trigonal Sn₄Te₅ [P3̄m1] by ML-r2SCAN+rVV10 -> modulus of rigidity 12 GPa
monoclinic K₂Se₂O₇ [C2/c] by ML-r2SCAN -> modulus of rigidity 12 GPa
monoclinic AgMg₂LaS₄ [P2₁/c] by ML-r2SCAN+rVV10 -> modulus of rigidity 28 GPa
monoclinic Ca₁₄ZnGeP₇Pt₁₅ [Pm] by ML-r2SCAN -> modulus of rigidity 40 GPa
monoclinic ZrTe₂O₈ [C2/m] by ML-r2SCAN -> modulus of rigidity 55 GPa
orthorhombic UTi₆Zn₂Ni₄Pt₇ [Pnnm] by ML-r2SCAN -> modulus of rigidity 70 GPa
monoclinic Sr₃Al₃Ga₂Ag₅Au [P2₁/m] by ML-r2SCAN -> modulus of rigidity 22 GPa
K4Mo2O6Se2·3H2O [C2/c] by ML-r2SCAN -> modulus of rigidity 10 GPa
hexagonal HfMn₆P₆ [P6/mmm] by ML-r2SCAN -> modulus of rigidity 110 GPa
cubic Sc₆PdAu [Pm3̄] by ML-r2SCAN -> modulus of rigidity 29 GPa
cubic Ti₂ON [Fd3̄m] by ML-r2SCAN -> modulus of rigidity 133 GPa
tetragonal AlGaFe₆C [P4/mmm] by ML-r2SCAN -> modulus of rigidity 71 GPa
TmRu4Si12 [Im-3] by ML-r2SCAN -> modulus of rigidity 45 GPa
monoclinic HgSnTe₃O₁₂ [P2] by ML-r2SCAN+U -> modulus of rigidity 45 GPa
Na3Fe2F7 [C2/c] by ML-r2SCAN+U -> modulus of rigidity 23 GPa
CaCoRh4PdSn [P4/mmm] by ML-r2SCAN -> modulus of rigidity 61 GPa
NaIr5La3 [Cmcm] by ML-r2SCAN -> modulus of rigidity 35 GPa
monoclinic Pt₂F₉ [Cc] by ML-r2SCAN+U+rVV10 -> modulus of rigidity 17 GPa
orthorhombic Ga₂Sn₂O₅ [Ccc2] by ML-r2SCAN+rVV10 -> modulus of rigidity 28 GPa
cubic Al₃Pt [Pm3̄n] by ML-r2SCAN+rVV10 -> modulus of rigidity 55 GPa
Na3La2US6 [C2/m] by ML-r2SCAN -> modulus of rigidity 26 GPa
orthorhombic Ag₂SiO₃ [Cmc2₁] by ML-r2SCAN+rVV10 -> modulus of rigidity 20 GPa
Fe2NbIrO6 [P-3m1] by ML-r2SCAN -> modulus of rigidity 63 GPa
WCo3Si2 [R-3m] by ML-r2SCAN -> modulus of rigidity 146 GPa